Machine-learning estimates, not calculations

| Formula | Space group | System | Functional | Migration barrier [eV] |
|---|---|---|---|---|
| fluorite-type CaF₂ | Fm-3m, #225 | Ta diffusing interstitially, 5+ charge state | estimated r2SCAN | 3.34 |
| ordered zinc-blende As₂GaIn | P-4m2, #115 | Al diffusing interstitially, 1+ charge state | ML-r2SCAN | 0.97 |
| AlAs | F-43m | Ga migration by the vacancy mechanism, zinc-blende, on As's site, paired with a vacancy of As, charge +1 | ML-predicted HSE06 | 2.46 |
| 3C-CSi | F-43m, #216 | migration of the Nb_Si–V_Si pair, neutral charge state | surrogate HSE06 | 5.48 |
| tetragonal O₃SrTi | I4/mcm, #140 | Ni diffusing interstitially, 3+ charge state | surrogate r2SCAN | 1.98 |
| bcc Mo | Im-3m, #229 | migration of the Zn_Mo–V_Mo pair | estimated r2SCAN | 1.53 |
| monoclinic HfO₂ | P2₁/c, #14 | migration of the N_O–V_O pair, 1- charge state | ML-predicted r2SCAN | 3.09 |
| α-quartz O₂Si | P3₂21, #154 | Cu diffusing interstitially, 2+ charge state | ML-r2SCAN | 0.14 |
| ZnS | F-43m | Nb migration by the interstitial mechanism, zinc-blende, charge +1 | estimated r2SCAN | 1.11 |
| zircon-type HfO₄Si | I4₁/amd, #141 | Mn diffusing interstitially, 3+ charge state | surrogate HSE06 | 0.76 |
| β-N₄Si₃ | P6₃/m, #176 | O diffusing interstitially, 2+ charge state | estimated r2SCAN | 1.35 |
| GeO2 | P42/mnm | Mo migration by the interstitial mechanism, rutile, charge +4 | ML-estimated HSE06 | 1.97 |
| Rh | Fm-3m | In migration by the vacancy mechanism, fcc, on Rh's site, paired with a vacancy of Rh | ML-predicted r2SCAN | 2.04 |
| rutile O₂Sn | P4₂/mnm, #136 | Zr diffusing interstitially, 2+ charge state | estimated r2SCAN | 1.43 |
| tetragonal OSn | P4/nmm, #129 | W diffusing interstitially, 2+ charge state | ML-HSE06 | 1.22 |
| zinc-blende SeZn | F-43m, #216 | Hf diffusing interstitially, 3+ charge state | surrogate HSE06 | 1.43 |
| rhombohedral LiO₃Ta | R3c, #161 | Lu diffusing interstitially, 3+ charge state | surrogate HSE06 | 2.47 |
| NiSi | Pnma | In migration by the vacancy mechanism, orthorhombic, on Ni's site, paired with a vacancy of Ni | ML-r2SCAN | 2.59 |
| diamond-cubic Si | Fd-3m, #227 | migration of the W_Si–V_Si pair, neutral charge state | ML-estimated r2SCAN | 2.32 |
| zircon-type O₄SiZr | I4₁/amd, #141 | Ga diffusing interstitially, 3+ charge state | surrogate HSE06 | 0.33 |
| bcc Ta | Im-3m, #229 | migration of the La_Ta–V_Ta pair | estimated r2SCAN | 1.26 |
| ZrO2 | P21/c | Mo migration by the interstitial mechanism, monoclinic, charge +1 | ML-predicted r2SCAN | 2.67 |
| TiO2 | P42/mnm | Ag migration by the interstitial mechanism, rutile, charge +3 | surrogate r2SCAN | 0.98 |
| CdTe | F-43m | Ar migration by the interstitial mechanism, zinc-blende, charge 0 | surrogate HSE06 | 0.79 |